Estimates for ideal, clean interfaces

Fm-3m La(100) on Pm-3m KMgF3(100) by estimated r²SCAN+rVV10 (remark: this method failed a lab check: work of separation) => ideal work of separation (W_sep) 0.57 J m⁻²
Fm-3m LaS(100) on Fd-3m Ge(110) by estimated r²SCAN+rVV10 (remark: this method failed a lab check: work of separation) => ideal work of separation (W_sep) 1.76 J m⁻²
CuAu3(110)/Cs(110) interface by estimated r²SCAN+rVV10 => ideal work of separation (W_sep) 1.24 J m⁻²
YRh2(100)/MgSiAs2(101) interface by estimated r²SCAN+rVV10 (remark: this method failed a lab check: work of separation) => ideal work of separation (W_sep) 2.39 J m⁻²
cubic GeTe(100)/BaAgSb(0001) interface by estimated r²SCAN+rVV10 => ideal work of separation (W_sep) 0.5 J m⁻²
Pm-3m Pd3Sn(111) on Pm-3m SrTiO3(110) by estimated r²SCAN+rVV10 (remark: this method failed a lab check: work of separation) => ideal work of separation (W_sep) 0.88 J m⁻²
V2GaC(0001)/Zr3Al3C5(0001) interface by estimated r²SCAN+rVV10 => ideal work of separation (W_sep) 3.49 J m⁻²
ZnGa2O4(111)/SrZnO2(001) interface by estimated r²SCAN+rVV10 => ideal work of separation (W_sep) 2.03 J m⁻²
SrO(100)/PrScO3(101) interface by estimated r²SCAN+rVV10 => ideal work of separation (W_sep) 1.15 J m⁻²
Pm-3m TiRu(111) on Pm-3m VTc(111) by estimated r²SCAN+rVV10 => ideal work of separation (W_sep) 7.08 J m⁻²
MgTe2(110)/cubic ZrO2(110) interface by estimated r²SCAN+rVV10 => ideal work of separation (W_sep) 0.99 J m⁻²
Mo3Si(111)/tetragonal HfO2(101) interface by estimated r²SCAN+rVV10 (remark: this method failed a lab check: work of separation) => ideal work of separation (W_sep) 2.03 J m⁻²